Surrogate-model predictions

1. Fm-3m HoS(100) on P63/mmc Re(10-11): surrogate r2SCAN+rVV10 ideal work of separation (W_sep) 2.51 J/m²
2. P-3m1 Ba5Nb4O15 (0001)/R-3 La4Ti3O12 (0001) junction: surrogate r2SCAN+rVV10 ideal work of separation (W_sep) 1.8 J/m²